Calculated results with some random noise added

| Formula | Space group | Case | Functional | Remark | Result |
|---|---|---|---|---|---|
| 4H-SiC | - | arsenic–phosphorus complex (AsSi–PSi) | approximate HSE06 | - | pairing energy (positive means attraction) for As_Si^{1+} + P_Si^{1+} + 2 e⁻ ⇌ (As_Si-P_Si)^{0} 0.08 eV |
| monoclinic ZrO2 | P21/c | Ge on Zr's site next to N on O's site | approximate HSE06 | - | pairing energy (positive means attraction) for Ge_Zr^{0} + N_O^{4+} ⇌ (Ge_Zr-N_O)^{4+} 1.57 eV |
| InGaZnO4 | P2/m | vacancy of Zn next to interstitial H, an ordered alloy | approximate HSE06 | the host may rearrange around v_Zn–H_i(+1); the host may rearrange around v_Zn(0) | pairing energy (positive means attraction) for V_Zn^{0} + H_i^{1+} ⇌ (V_Zn-H_i)^{1+} 1.4 eV |
| 2H-AlN | - | silicon–nitrogen complex (Si_Al–N_i) | approximate HSE06 | - | pairing energy (positive means attraction) for neutral pair from neutral constituents 4.03 eV |
| diamond-cubic Ge | - | aluminum–bismuth complex (AlGe–BiGe) | approximate HSE06 | - | pairing energy (positive means attraction) for neutral pair from neutral constituents 1.6 eV |
| α-Al2O3 | R-3c, no. 167 | zinc–vacancy complex (ZnAl–VAl) | approximate HSE06 | Zn_Al–v_Al(-4) may not be converged; Zn_Al–v_Al can rearrange into a lower defect; v_Al can rearrange into a lower defect | pairing energy (positive means attraction) for Zn_Al^{1-} + V_Al^{3-} ⇌ (Zn_Al-V_Al)^{4-} -0.64 eV |
| zinc-blende GaAs | F-43m | Ga on As's site next to O on As's site | approximate HSE06 | the host may rearrange around O_As(-1) | pairing energy (positive means attraction) for n-type limit, E_F = E_c 0.03 eV |
| monoclinic HfO2 | - | fluorine–nitrogen complex (F_O–N_i) | approximate HSE06 | F_O–N_i(-2) can rearrange into a lower defect; F_O–N_i can rearrange into a lower defect; N_i(-3) can rearrange into a lower defect; the host may rearrange around N_i(-3); N_i can rearrange into a lower defect | pairing energy (positive means attraction) for F_O^{1+} + N_i^{3-} ⇌ (F_O-N_i)^{2-} 1.5 eV |